# Properties predicted by machine learning

Calculations on Hf$_{2}$IrTi [R3m] with ML-r2SCAN+rVV10 yield a reflectance (dip in reflectance) of 44 %. With ML-r2SCAN+rVV10, we obtain for AgGaGeO$_{4}$ [Cmce] a vibrational free energy (1000 K) of -257 meV/atom. With ML-r²SCAN, we obtain for Ti$_{4}$WGe$_{5}$Sb$_{5}$ [P4/n] a highest plasma frequency of 2.7 eV. With ML-r2SCAN+rVV10 shifted to the HSE06 gap, we obtain for RbBaCuBr$_{4}$ [P2$_{1}$/m] a birefringence at long wavelengths of 0.04.